ML-r2SCAN+rVV10 predicts that amorphous Si42Sb30Te28 (remark: a learned potential made the glass) has an E_form of 0.12 eV atom⁻¹.
ML-r2SCAN+rVV10 with HSE06 band edges gives Sb(0001)/TiO2(101) (anatase type) an electron barrier height of 0.30 eV.
ML-r²SCAN predicts that a (112) slab of ZrInMg2 in #123 has a surface energy of 1.38 J/m².
ML-r2SCAN, averaged at 300 K, over all directions gives C8H10N4 in P21/c a direction-averaged hole mass of 4.8 m₀.
ML-HSE06+SOC predicts that the Si0.53125Sn0.46875–Si0.65625Ge0.34375 heterointerface, strained to Si0.5Ge0.5 (001) (remark: this method failed a lab check) has a CBO (second layer − the first layer) of -0.06 eV.
ML-r2SCAN with HSE06's shift gives amorphous Sb47Ge5P48 (remark: a learned potential made the glass; this method failed a lab check) a predicted optical band gap (Tauc) of 0.40 eV.
ML-r2SCAN+rVV10 gives amorphous Ge18Sb19S63 (remark: a learned potential made the glass) a mass per unit volume of 3.33 g/cm3.
ML-HSE06 predicts that K2PtS2 in Immm has a predicted band-gap energy of 2.40 eV.
ML-HSE06+SOC gives the In0.25Al0.75As–In0.625Ga0.375As heterointerface, strained to GaAs (001) (remark: this method failed a lab check) a VBO (first layer − the second layer) of -0.53 eV.
ML-r2SCAN+rVV10 with HSE06 band edges gives Mg(0001) on LiGaO2(010) (β-NaFeO2 structure) an electron barrier height of 0.79 eV.
ML-HSE06 predicts that LiSr2CuO2 in #15 has a predicted band-gap energy of 2.04 eV.
ML-r2SCAN+rVV10 gives gallium dissolved at low concentration in germanium (Ge) in #166 a solution energy referenced to the solute's elemental chemical potential of 0.25 eV.
ML-r2SCAN+rVV10 predicts that Zn(0001)/N-terminated ε-Fe2N-type Ta2N(11−21) (remark: this method failed a lab check) has an ideal work of separation of 1.30 J/m².
ML-r2SCAN+U and HSE06 gives BaFe3O(PO4)3 in #11 a low-frequency dielectric constant of 10.7.
ML-revTPSS gives ScFeSn2 in #221 a ΔE_f of -0.21 eV atom⁻¹.
ML-r2SCAN+rVV10 predicts that Pd(001)/C(001) (diamond type) (remark: this method failed a lab check) has an ideal work of separation of 3.62 J/m².
ML-r²SCAN predicts that Y3TiNi14 in #160 has a plasma frequency ω_p of 2.47 eV.
ML-r2SCAN+rVV10 predicts that Rh(111) on Hf-ended HfB2(0001) (aluminium diboride structure) (remark: this method failed a lab check) has an ideal work of separation of 6.14 J/m².
ML-r²SCAN gives amorphous (WO3)0.718(Ta2O5)0.282 (remark: a learned potential made the glass) an ε(0) of 14.4.
ML-HSE06 gives Zr_Y in yttrium vanadate (YVO4) in #88 (remark: further charges may be stable) a (+1/0) thermodynamic transition level above the valence band edge of 3.24 eV.
ML-r²SCAN predicts that Ba2PbV2O6(SO4) in #62 has a hole mass of 6.9 m₀.
ML-r2SCAN0 predicts that RhRuF6 in #1 has an electronic contribution to the dielectric constant of 3.56.
ML-r²SCAN gives amorphous Nb68Ta32 oxide (remark: a learned potential made the glass) an ε(0) of 22.5.
ML-r2SCAN+rVV10, quasi-harmonic to first order gives stannite Cu2CdGeTe4 a direction-averaged linear expansion coefficient α_L(300 K) computed with the r2SCAN functional of 9.1 ×10⁻⁶ K⁻¹.
ML-r²SCAN predicts that Ba5Sn2N6 in #55 has a predicted band-gap energy of 0.85 eV.
ML-r2SCAN+rVV10 predicts that amorphous (B2O3)0.361(WO3)0.639 (remark: a learned potential made the glass) has a mass per unit volume of 4.13 g/cm3.
ML-r2SCAN on a learned potential's paths predicts that interstitial bismuth (Bi_i) diffusion in NiBiTe4 in #14 (path: the easiest) has an E_mig of 0.41 eV.
ML-r²SCAN gives Hf3Sc2Si2Ni2 in Pma2 a bulk elastic modulus of 126 GPa.
ML-r²SCAN predicts that V_Rh^0 in SrRh6Sn3Sb in #187 (μ_Rh at the Rh-rich limit) has an energy of formation of 0.88 eV.
ML-r²SCAN predicts that the (001) surface of TiPd3Au4 in P42/nmc has a workfunction of 4.90 eV.
ML-r²SCAN predicts that PtSn2 deposited on ZnTe(110) has an interface energy of 0.76 J/m².
ML-r²SCAN gives Ti8MnZn2Fe in #14 a shear modulus of 57 GPa.